Estimates, from a fitted model

Columns: ML-estimated static dielectric constant; ML-estimated formation enthalpy [eV/atom]; ML-estimated band gap [electronvolts]
CaMgSi2Se6 = 10.2 -1.09 2.72
O₈SnZr₃ = 22.2 -3.34 5.00
Sr0.5Pb1.5MnSi2O7 = 13.1 -2.53 3.49
B₃O₁₀Sr₄Y = 10.5 -3.26 6.01
CuGeK₂O₄ (Pc) = 7.2 -1.74 2.64
GaO₄V = 10.5 -2.29 3.03
MgMoNi₂O₆ = 13.1 -1.95 2.04
BiCu₂O₁₁V₃ = 15.7 -1.87 1.70
SmNbGeO6 (Pnma) = 22.5 -2.91 3.82
AgTa₀.₄₂Nb₀.₅₈O₃ = 397 -2.14 2.75
Cs8HoCrPb2O9 = 11.5 -1.82 2.00
YbNaGe2O6 = 10.1 -2.53 3.92
CoO₆OsTe = 12.3 -1.18 2.32
MgBa₀.₀₅Ca₀.₉₅Si₂O₆ = 7.8 -3.34 7.87
ErN₃Ni₄O₁₀ = 8.0 -1.21 2.69
Bi0.37Y0.63PO4 = 14.7 -2.81 4.58
SrCoSiO4 (P63) = 9.0 -2.77 3.74
NiBr₀.₀₈F₁.₉₂ = 4.80 -2.21 5.68
CdO₆PbTi₂ = 145 -2.52 3.32
aluminum monoselenide = 8.4 -0.98 2.32
FeHf₃NaS₈ = 16.0 -1.54 1.27
Zr0.9Hf0.1Br3.1 = 8.2 -1.62 0.89
Rb2MgO2 = 9.9 -1.97 4.08
Ca₂CuO₆W = 20.2 -2.53 2.31